AlSnSr2P [P21/m] | ML-r2SCAN+rVV10 | Young's modulus E: 53 GPa